A fitted model's guesses

Crystal & Space group & System & Method & Result \\
\hline
zirconium titanium oxide (Zr$_3$TiO$_8$) & #4 & - & ML-r2SCAN+rVV10 & elastic modulus (E) 225 GPa \\
CuZr2Se4 & Fd-3m & (111) surface & ML-r²SCAN & tensile surface stress τ averaged over in-plane directions -0.54 N/m \\
Th3TaC2N2 & R-3m & - & ML-r²SCAN & unscreened plasma energy of the conduction electrons 4.68 eV \\
KSbC$_2$O$_6$ & #2 & - & ML-r2SCAN shifted to the HSE06 gap & estimated absorption onset relative to the band gap 0.091 eV \\